Rough figures, taken from calculations and perturbed at random.

Approximate r²SCAN+rVV10 with HSE06 band edges | a LaOCl/ZrS2 van der Waals heterostructure (remark: this method failed a lab check: barrier for holes) | valence-band edge of ZrS2 above that of LaOCl | about 0.7 eV
Turning to substitutional In on Ge or Si sites at the Ge/Si0.25Ge0.75(001) interface (sheet concentration of 1.59×10¹⁴ atoms/cm²) (remark: the alloy is an ordered stand-in), the approximate r2SCAN segregation energy relative to bulk germanium amounts to about -0.06 eV.
Using approximate HSE06 + SOC, we find that the conduction-band edge of In0.4375Ga0.5625As0.8125Sb0.1875 above that of Zn0.4375Cd0.5625S0.75Te0.25 for a Zn0.4375Cd0.5625S0.75Te0.25/In0.4375Ga0.5625As0.8125Sb0.1875 heterostructure, pseudomorphic on InP(110) (remark: this method failed a lab check: barrier for electrons) is about 0.01 eV.
Approximate r2SCAN | C incorporated on the As sublattice at the Al0.5Ga0.5As-on-GaAs(001) interface (sheet concentration of 0.78×10¹⁴ atoms/cm²) | interface segregation energy with respect to a bulk-like site in GaAs | -0.2 eV
Density functional theory with approximate HSE06 puts the complex binding energy (Fermi level at the valence band maximum, positive = bound) for Cd on Ga's site next to interstitial F in wurtzite GaN (P63mc) (remark: Cd_Ga–F_i(+1) can rearrange into a lower defect; Cd_Ga–F_i can rearrange into a lower defect; F_i can rearrange into a lower defect) at 0.3 eV.
For a-Ni0.50Si0.50/Si (contact sample 3, dopant: Sb_Si, plane 3, site 1, NN: 4 Si), approximate HSE06 (VASP, unrelaxed) gives the ΔSBH for electrons as about -1.07 eV.
